P-6m2 GaSe(0001) on P42/nmc HfO2(001)
functional: ML-r2SCAN+rVV10 with HSE06 band edges
valence offset (film less substrate): 3.45 eV